Ti5VCo4 in R-3m by ML-r²SCAN → interband ε2 (1 eV) 26
tetragonal Mn<sub>2</sub>AuSb<sub>3</sub> in P4/mmm by ML-r²SCAN → interband ε2 (1 eV) 44
SrCaCu10P4 in Pnma by ML-r²SCAN → interband ε2 (1 eV) 16
Mg4Sc7AlIn5Pd2 in P4/mmm by ML-r²SCAN → interband ε2 (1 eV) 38
orthorhombic Pd<sub>3</sub>AgSe in Pma2 by ML-r²SCAN → interband ε2 (1 eV) 34
rhombohedral Yb<sub>2</sub>Fe<sub>6</sub>C<sub>5</sub> in R3 by ML-r²SCAN → interband ε2 (1 eV) 33
La4Mg4In7GaPd14N2 in R-3m by ML-r²SCAN → interband ε2 (1 eV) 33
monoclinic Ca<sub>3</sub>PtGa<sub>3</sub> in C2/m by ML-r²SCAN → interband ε2 (1 eV) 29
Ti2PdC in Cmcm by ML-r²SCAN → interband ε2 (1 eV) 29
Ta5Au in Cmmm by ML-r²SCAN → interband ε2 (1 eV) 48
orthorhombic Ba<sub>12</sub>Mg<sub>2</sub>Al<sub>13</sub>Sb<sub>3</sub>Rh<sub>2</sub> in Immm by ML-r²SCAN → interband ε2 (1 eV) 20
hexagonal Ba3Zr4Mn3PbN12 in P-6m2 by ML-r²SCAN → interband ε2 (1 eV) 5.3